LuNiSb (space group F-43m, No. 216) by ML-r2SCAN meta-GGA => hydrostatic piezoelectric strain coefficient (magnitude) 0.01 pC/N
TlMgAsO4 (space group P21, No. 4) by ML-r2SCAN meta-GGA => hydrostatic piezoelectric strain coefficient (magnitude) 2.51 pC/N
Ca2TiVO7 (space group Cm, No. 8) by ML-r2SCAN+U and HSE06 => hydrostatic piezoelectric strain coefficient (magnitude) 2.45 pC/N
Cd3BeS4 (space group I-42m, No. 121) by ML-r2SCAN meta-GGA => hydrostatic piezoelectric strain coefficient (magnitude) 0.00 pC/N
Ti4GeO12 (space group P1, No. 1) by ML-r2SCAN+U and HSE06 => hydrostatic piezoelectric strain coefficient (magnitude) 10.44 pC/N
Sc3SbO7 (space group C2221, No. 20) by ML-r2SCAN meta-GGA => hydrostatic piezoelectric strain coefficient (magnitude) 0.05 pC/N
beryllium sulphide (space group F-43m, No. 216) by ML-r2SCAN meta-GGA => hydrostatic piezoelectric strain coefficient (magnitude) 0.00 pC/N
La2GeMoO8 (space group I-4) by ML-r2SCAN meta-GGA => hydrostatic piezoelectric strain coefficient (magnitude) 0.00 pC/N
Mn2W3O8 (space group P63mc, No. 186) by ML-r2SCAN+U and HSE06 => hydrostatic piezoelectric strain coefficient (magnitude) 1.20 pC/N
CoAl3As2Se2 (space group I-42d, No. 122) by ML-r2SCAN meta-GGA => hydrostatic piezoelectric strain coefficient (magnitude) 0.00 pC/N
PbTiO4 (space group P21212, No. 18) by ML-r2SCAN meta-GGA => hydrostatic piezoelectric strain coefficient (magnitude) 0.16 pC/N
CsBe6Zn6Cd3PS19 (space group P1) by ML-r2SCAN meta-GGA => hydrostatic piezoelectric strain coefficient (magnitude) 1.54 pC/N
InSi2NiTe4S (space group P1, No. 1) by ML-r2SCAN meta-GGA => hydrostatic piezoelectric strain coefficient (magnitude) 5.37 pC/N
Ag2GaBS4 (space group I-4, No. 82) by ML-r2SCAN meta-GGA => hydrostatic piezoelectric strain coefficient (magnitude) 0.00 pC/N
Li4AlOsO6 (space group C2, No. 5) by ML-r2SCAN meta-GGA => hydrostatic piezoelectric strain coefficient (magnitude) 0.54 pC/N
Ca5Sn2GeB2S14 (space group P1, No. 1) by ML-r2SCAN meta-GGA => hydrostatic piezoelectric strain coefficient (magnitude) 6.35 pC/N
Be3Al2S6 (space group R3) by ML-r2SCAN meta-GGA => hydrostatic piezoelectric strain coefficient (magnitude) 0.64 pC/N
ordered Zr0.5Ti0.5SiTe4 (space group Cmc21, No. 36) by ML-r2SCAN+rVV10 and r2SCAN => hydrostatic piezoelectric strain coefficient (magnitude) 6.02 pC/N
CuInTeS (space group Cc) by ML-r2SCAN+rVV10 and r2SCAN => hydrostatic piezoelectric strain coefficient (magnitude) 1.41 pC/N
SrLa2O4 (space group I41, No. 80) by ML-r2SCAN meta-GGA => hydrostatic piezoelectric strain coefficient (magnitude) 1.23 pC/N
Zn6As2Se3 (space group I-4m2, No. 119) by ML-r2SCAN+rVV10 and r2SCAN => hydrostatic piezoelectric strain coefficient (magnitude) 0.14 pC/N
Ca2MgO3 (space group Cmc21) by ML-r2SCAN meta-GGA => hydrostatic piezoelectric strain coefficient (magnitude) 9.63 pC/N
LaNdP2N (space group P1, No. 1) by ML-r2SCAN+rVV10 and r2SCAN => hydrostatic piezoelectric strain coefficient (magnitude) 2.98 pC/N
ordered Cs0.5K1.5CdSn (space group Pm, No. 6) by ML-r2SCAN meta-GGA => hydrostatic piezoelectric strain coefficient (magnitude) 1.83 pC/N